Estimates, from a fitted model

For each compound: ML-estimated volume per atom [Å^3]; ML-estimated thermal conductivity [W/(cm K)]; ML-estimated highest phonon frequency [cm⁻¹]
Sn2K is 35, 0.0156, 175
NaBa0.95Eu0.05BO3 is 13.6, 0.0172, 1270
WH5N3Br4O3 is 16.2, 0.0124, 2935
CeRb2Cl6 is 31, 0.0102, 282
SmMg3Sb2 is 26, 0.103, 258
SnAgRbS3 is 27, 0.00481, 367
LiGeRh2 is 12.6, 0.95, 444
CeKGeS4 is 26, 0.0120, 431
Mo10VSr10O29 is 12.6, 0.095, 700
Ba0.67Sr0.33MnO3 is 12.7, 0.0220, 660
Cs2TeSe2 is 39, 0.0053, 218
AgK2N is 25, 0.0184, 558
KCsN2O6 is 16.9, 0.0104, 1415
Ca2Zr3Tl2F18 is 15.5, 0.0097, 617
Na4Sc2TeO6 is 13.4, 0.0174, 626
AgTi6K5Se27 is 27, 0.0077, 341
Co2As4PbO14 is 12.7, 0.0283, 919
NaH2 is 11.9, 0.0500, 1291
AlMgLi2F7 is 10.5, 0.0424, 702
Dy3K0.04Cu0.96GeSe7 is 23, 0.0082, 271
BaPH3C2O3 is 12.8, 0.0163, 2658
Sn2Nb3RbO12 is 15.1, 0.0243, 955
Ni5H3BrO3 is 10.9, 0.094, 1910
Al5Dy3O12 is 10.8, 0.092, 873
GdBaPO5 is 14.2, 0.0226, 1020
Nb0.04Si1.96Os is 13.8, 0.131, 499
CdTbSi (Pnma) is 21, 0.0368, 303
Cd0.95Mn0.05O is 13.1, 0.055, 366
Au2Al is 16.1, 0.371, 237
CaCuSe2O6 (P4132) is 14.5, 0.0236, 864
As2Ca2O10Se is 12.8, 0.0287, 925
PbHo5H4I2NO (P-1) is 19.2, 0.0151, 1205